Estimates for ideal, clean interfaces

P42/mnm RuO2(101) on Cmc21 Mg2PN3(100) by ML-estimated r²SCAN+rVV10 (remark: this method failed a lab check: work of separation) → work of separation 2.47 J/m²
film of C(0001) (P6₃/mmc) on Te₂SO₇(010) (Pmn2₁) by ML-estimated r²SCAN+rVV10 (remark: this method failed a lab check: work of separation) → work of separation 0.13 J/m²
MoO₂(010) covered by Pd(001) by ML-estimated r²SCAN+rVV10 (remark: this method has passed no lab check, and failed one on pairs that react) → work of separation 1.55 J/m²
Pm-3m ScAl3(110) on Fd-3m C(110) by ML-estimated r²SCAN+rVV10 (remark: this method failed a lab check: work of separation) → work of separation 3.66 J/m²
film of BaZnF₄(110) (Cmc2₁) on Si₃N₄(101̄0) (P6₃/m) by ML-estimated r²SCAN+rVV10 → work of separation 1.71 J/m²
film of Pt₂Si(100) (I4/mmm) on ZrOS(110) (P2₁3) by ML-estimated r²SCAN+rVV10 (remark: this method failed a lab check: work of separation) → work of separation 1.6 J/m²
film of TaRu(101) (P4/mmm) on GeS(100) (Pnma) by ML-estimated r²SCAN+rVV10 (remark: this method failed a lab check: work of separation) → work of separation 2.17 J/m²
film of Ni₂Ge(100) (Pnma) on BN(110) (F4̄3m) by ML-estimated r²SCAN+rVV10 (remark: this method failed a lab check: work of separation) → work of separation 1.33 J/m²